Predictions of a model fitted to DFT for real and hypothetical materials (not calculations):

P-3m1 CaCd2P2(10-11) on Fd-3m LaRu2(100) was studied in ML-r²SCAN+rVV10 (remark: this method failed a lab check), where its interfacial work of separation equals 2.15 J m⁻².
Within ML-r²SCANh, triclinic HgZn2PdO4 (P-1, No. 2) (remark: without LO-TO splitting) is found to have a highest-frequency Γ mode without LO–TO splitting of 661 cm⁻¹.
Within ML-r²SCAN+rVV10, bilayer InSeCl (remark: this method failed a lab check) is found to have a work of adhesion of 0.207 J m⁻².
Within ML-r²SCAN+rVV10, amorphous 64ZnO–23SiO2–13WO3 (mol%) (remark: a learned potential made the glass) is found to have an elastic modulus (E) of 73 GPa.
Within an ML model of a dielectric-dependent hybrid with spin–orbit coupling, the junction between SrSnO3 and PbTi0.25Sn0.75O3, coherently strained to (001)-oriented Ba0.5Sr0.5ZrO3 (remark: this method failed a lab check) is found to have a barrier height for holes going from the first layer to the second layer of -1.09 eV.
trigonal Rb2Ti2C9S4 (P-3m1, No. 164) was studied in ML-r2SCAN, where its bulk modulus K equals 66 GPa.
Within ML-r²SCAN+rVV10, orthorhombic K2ZnTe2 (Ibam, No. 72) is found to have a formation enthalpy of -1.03 eV atom⁻¹.
The (100) surface of Rb2GeVF6 (Fm-3m) was studied in ML-r²SCAN+U+rVV10, where its γ_surf equals 0.40 J m⁻².